Estimates for ideal, clean interfaces

ML-predicted r2SCAN+rVV10 predicts that hexagonal RhTe(10-10) on hexagonal AuSn(10-11) has an ideal work of separation of 1.2 J m⁻².
ML-predicted r2SCAN+rVV10 predicts that cubic Mo(110) on cubic Ni(100) has an ideal work of separation of 5.1 J m⁻².
ML-predicted r2SCAN+rVV10 predicts that tetragonal CuGaS₂(101) on monoclinic Ca₃WO₆(001) has an ideal work of separation of 1.2 J m⁻².
ML-predicted r2SCAN+rVV10 gives hexagonal Zn(0001) on cubic PdGa(110) an ideal work of separation of 2.3 J m⁻².
ML-predicted r2SCAN+rVV10 predicts that cubic Al(111) on cubic BaNbO₃(100) has an ideal work of separation of 1.4 J m⁻².
ML-predicted r2SCAN+rVV10 predicts that rhombohedral Sr₃V₂O₈(01-12) on cubic ZnAl₂O₄(100) has an ideal work of separation of 1.6 J m⁻².
ML-predicted r2SCAN+rVV10 gives cubic LiBr(110) on cubic La₂Zr₂O₇(110) an ideal work of separation of 0.6 J m⁻².
ML-predicted r2SCAN+rVV10 gives TaN(11-20) [P-62m] on cubic ZnTe(100) (remark: this method failed a lab check: work of separation) an ideal work of separation of 0.6 J m⁻².
ML-predicted r2SCAN+rVV10 gives orthorhombic Ba₂ZnAs₂(010) on tetragonal BAsO₄(100) an ideal work of separation of 0.7 J m⁻².
ML-predicted r2SCAN+rVV10 predicts that cubic Co₂FeAl(110) on tetragonal Rb₂HgO₂(001) (remark: this method failed a lab check: work of separation) has an ideal work of separation of 0.3 J m⁻².
ML-predicted r2SCAN+rVV10 predicts that monoclinic Ni₃Sn₄(100) on hexagonal TlInS₂(0001) (remark: this method failed a lab check: work of separation) has an ideal work of separation of 0.9 J m⁻².
ML-predicted r2SCAN+rVV10 gives hexagonal VP(10-10) on tetragonal ZrSiO₄(110) (remark: this method failed a lab check: work of separation) an ideal work of separation of 0.4 J m⁻².
ML-predicted r2SCAN+rVV10 predicts that cubic MgPd(111) on tetragonal TiAl(101) has an ideal work of separation of 3.2 J m⁻².
ML-predicted r2SCAN+rVV10 predicts that Fm-3m ThSe(100) on Pm-3m YbHg(100) has an ideal work of separation of 1.2 J m⁻².
ML-predicted r2SCAN+rVV10 predicts that P213 PdGa(100) on C2/m TaAs2(10-1) has an ideal work of separation of 1.5 J m⁻².
ML-predicted r2SCAN+rVV10 gives an AgMg(110) coating on SnO(001) (litharge type) (remark: this method failed a lab check: a work of adhesion's change between two substrates) an ideal work of separation of 0.5 J m⁻².
ML-predicted r2SCAN+rVV10 gives a Mg(0001) coating on ScPO₄(100) (zircon type) (remark: this method failed a lab check: a work of adhesion's change between two substrates) an ideal work of separation of 0.6 J m⁻².
ML-predicted r2SCAN+rVV10 gives cubic GaN(100) on cubic InAs(110) an ideal work of separation of 2.3 J m⁻².
ML-predicted r2SCAN+rVV10 predicts that hexagonal WN(10-12) on cubic SrTiO₃(100) (remark: this method failed a lab check: work of separation) has an ideal work of separation of 3.1 J m⁻².
ML-predicted r2SCAN+rVV10 gives orthorhombic GdAlO₃(100) on rhombohedral GaF₃(01-12) an ideal work of separation of 2.1 J m⁻².
ML-predicted r2SCAN+rVV10 predicts that Fm-3m LaH2(111) on P2/c YTaO4(010) (remark: this method failed a lab check: work of separation) has an ideal work of separation of 1.2 J m⁻².
ML-predicted r2SCAN+rVV10 predicts that a NiAl(110) coating on PbF₂(110) (fluorite type) (remark: this method failed a lab check: a work of adhesion's change between two substrates) has an ideal work of separation of 0.9 J m⁻².
ML-predicted r2SCAN+rVV10 gives cubic Ti₃InN(100) on tetragonal In(101) an ideal work of separation of 2.3 J m⁻².
ML-predicted r2SCAN+rVV10 gives I4/mmm Gd2BiO2(101) on Pnma PbCl2(101) (remark: this method failed a lab check: work of separation) an ideal work of separation of 1 J m⁻².
ML-predicted r2SCAN+rVV10 predicts that cubic Cu(110) on cubic TiCoSb(110) (remark: this method failed a lab check: work of separation) has an ideal work of separation of 2.6 J m⁻².
ML-predicted r2SCAN+rVV10 gives Pnnm RuP2(010) on I4/mmm Ca2ZnN2(001) an ideal work of separation of 0.8 J m⁻².
ML-predicted r2SCAN+rVV10 predicts that Pm-3m HoTl(100) on Im-3m K(100) has an ideal work of separation of 1 J m⁻².
ML-predicted r2SCAN+rVV10 gives a Tl(0001) coating on Ni₂Si(100) (Co2Si type) (remark: this method has passed no lab check, and failed one on pairs that react) an ideal work of separation of 1.7 J m⁻².
ML-predicted r2SCAN+rVV10 predicts that Pnma TiB(101) on P63/mmc Ti(10-10) has an ideal work of separation of 5.3 J m⁻².
ML-predicted r2SCAN+rVV10 predicts that R-3m LiPb(10-11) on F-43m ZnSe(100) (remark: this method failed a lab check: work of separation) has an ideal work of separation of 1.1 J m⁻².
ML-predicted r2SCAN+rVV10 predicts that cubic NaBr(100) on cubic Ba₂MgWO₆(110) has an ideal work of separation of 0.5 J m⁻².
ML-predicted r2SCAN+rVV10 gives trigonal ZrSe₂(0001) on cubic ZnS(111)A an ideal work of separation of 0.3 J m⁻².